ML estimates for known or invented materials.

| formula | space group | case | method | remark | result |
|---|---|---|---|---|---|
| triclinic cupric dichromate | P-1 | - | ML-r2SCAN and HSE06 | - | total (electronic + ionic) dielectric constant 6.7 |
| triclinic C11H11IN2O2 | P-1 | - | ML-r2SCAN | - | high-frequency relative permittivity 3.16 |
| tetragonal Hg3MgS4(001) surface | I-42m | from the bulk band edges | ML-r2SCAN+rVV10 | - | E_vac − E_VBM 5.91 eV |
| orthorhombic Al2LiMg8Rh2Zn3 | Cmmm | - | ML-HSE06 | - | predicted electronic band gap 0.00 eV |
| tetragonal BaGeRb2Se4 | I-42m | - | ML-r2SCAN+rVV10 | - | effective hole mass 1.47 mₑ |
| monoclinic CuHfS3Tl | P21/m | zinc on the copper site (Zn_{Cu}) | ML-HSE06 | further charges may be stable | acceptor level (0/-1) above Ev 1.63 eV |
| divanadium hydride/H-terminated diamond (111) Schottky contact | - | - | ML-r2SCAN with HSE06 band edges | this method failed a lab check | Schottky barrier Φn 4.70 eV |
| rhombohedral BiInO6PbZn | R3 | - | ML-r2SCAN | - | K0 130 GPa |
| body-centered cubic wolfram | - | isolated Ag impurity | ML-r2SCAN | - | heat of solution with respect to the pure elemental solute 2.68 eV |
| Y3Sc5Ni8 | P21 | - | ML-r2SCAN | - | ωp 2.49 eV |
| hexagonal CdO2Rb2 | P63 | vacant rubidium site (Va_{Rb}) | ML-r2SCAN with HSE06 band edges | further charges may be stable | acceptor level (0/-1) above Ev 0.99 eV |
| hexagonal HScSe | P-6m2 | - | ML-DD-RSH-CAM with spin-orbit coupling | - | predicted electronic band gap 1.31 eV |
| K2NaAlH6 | P21 | - | ML-HSE06 | - | high-frequency relative permittivity 2.90 |
| orthorhombic Mg2Sr5Zn(201) surface | Pbam | - | ML-r2SCAN | - | E_vac − EF 2.73 eV |
| triclinic Ba7S14Zn6 | P1 | - | ML-r2SCAN+rVV10 | - | me* 1.31 mₑ |
| tetragonal CuGa4Ir3La2 | P-4m2 | - | ML-r2SCAN | - | ωp 3.94 eV |
| amorphous SiO2/HfO2 stack with an oxide layer whose cations are 50% dysprosium and 50% germanium | - | - | ML-r2SCAN | a learned potential made the glass; this method failed a lab check; the HfO2 is largely crystalline | ΔVth -0.199 V |
| tetragonal Fe6PdV | P4/mmm | - | ML-r2SCAN | - | ωp 4.38 eV |
| cubic HfPdPtZn | F-43m | - | ML-r2SCAN | - | predicted electronic band gap 0.00 eV |
| thallium (10-10)–bismuth oxychloride monolayer interface | - | - | ML-r2SCAN+rVV10 | - | unrelaxed work of separation W_sep 0.30 J/m2 |
| orthorhombic InSb2Sc | Cmcm | - | ML-r2SCAN+rVV10 | - | predicted electronic band gap 0.00 eV |
| Y5HfRh6 | P-62m | (10-10) surface | ML-RPBE | - | O adsorption energy (RPBE) -1.87 eV |
| tetragonal Ga2GeTe4 | I-42d | - | ML-r2SCAN+rVV10 | - | predicted electronic band gap 0.53 eV |
| a-SiLaOx (Si:La = 77:23) | - | - | ML-r2SCAN | a learned potential made the glass | ΔEf -3.10 eV per atom |
| Fm-3m Co2FeAl(110) on Pnma SnSe(100) | - | - | ML-r2SCAN+rVV10 | this method failed a lab check | interface separation energy 1.46 J/m2 |
| orthorhombic MnO3Pt | Cmcm | - | ML-PBE0 | - | total (electronic + ionic) dielectric constant 16.7 |
| tetragonal Cd4CsP3 | P4/mmm | - | ML-r2SCAN+rVV10 | - | effective hole mass 0.66 mₑ |
| Ag2HgSnTe3S | Cm, monoclinic | Nd dopant on an Ag site | ML-HSE06 | further charges may be stable; 4f levels left out | donor level (+1/0) above Ev 0.52 eV |
| Ni2Si on SiGe(110) | - | - | ML-r2SCAN with HSE06 band edges | this method failed a lab check | Schottky barrier Φn 0.64 eV |
| a-SiTaTiOx (Si:Ta:Ti = 77:20:3) | - | - | ML-r2SCAN | a learned potential made the glass | ΔEf -2.93 eV per atom |
| tetragonal CCoSr | P4/nmm | - | ML-r2SCAN+rVV10 | - | shear modulus μ 35.9 GPa |
| crystalline Zr3MoN4/a-SiO2 | - | - | ML-r2SCAN | a learned potential made the glass; this method failed a lab check | effective workfunction Φ_eff 3.20 eV |